The numbers that follow are not calculations or measurements: all are machine-learned estimates of what the specified method would give. Some random noise has been added.

Checked the estimated r2SCAN segregation energy (energy change on moving the dopant from inside the semiconductor to its most stable interface site) for the amorphous Hf0.7Ga0.3O1.85/SiGe3(001) interface with the Au_i defect (remark: an idealized interface; a learned potential made the glass) and got about -0.9 eV.
The value we adopt for the estimated r2SCAN best-site segregation energy of substitutional Sb on the Si site at the interface of ZrGe2 on Si(001) (remark: an idealized interface) is -1.17 eV.
Note on the S-on-Si substitution at the Si(110) face beneath a layer of Ta5B6 (remark: an idealized interface): segregation energy with estimated r2SCAN is -2.44 eV.
For lithium niobate-type LiTaO3(10-10) covered first with Cl impurities at 1.1e15 cm⁻² and then with Cu(111) (remark: not checked against measurements), the work of separation at the estimated r2SCAN level of theory is about 0.0 J/m².
Method: estimated HSE06; property: overall cluster binding energy (all species neutral, positive when more stable than the fully separated parts); structure: the vacancy-dopant cluster Ge2AlV in silicon; value: 2.42 eV.
The interface segregation energy obtained with estimated r2SCAN for the Ge_Si substitutional defect at an interface site in the amorphous SiO2/Si(001) stack (remark: an idealized interface; a learned potential made the glass) is -0.20 eV.
Turning to a single Na interstitial at the junction of Rh2Ge (Co2Si type) and Si(001) (remark: an idealized interface), the estimated r2SCAN segregation energy per dopant atom amounts to -2.1 eV.
Property: binding energy (drop in energy from two distant neutral defects to one neutral pair); system: N at a site normally held by O with one Co atom in an interstitial position as its nearest neighbour in In2O3; estimated HSE06 value: about 2.70 eV.
